Machine-learning estimates for real and hypothetical materials (not calculations)

When Zr (0001) on top of SrO (110) is calculated with ML-r²SCAN+rVV10 with HSE06 band edges, the n-type SBH is 0.62 eV.
We ran ML-r²SCAN+rVV10 with HSE06 band edges on Tl (0001) on top of ZrO2-terminated BaZrO3 (001) and found that its n-type SBH is 1.48 eV.
When Sn(100) on ZrO2(100) (polar orthorhombic hafnia structure) is calculated with ML-r²SCAN+rVV10 with HSE06 band edges, the n-type SBH is 1.31 eV.
When Au (111) on top of NaCl (001) is calculated with ML-r²SCAN+rVV10 with HSE06 band edges, the n-type SBH is 3.72 eV.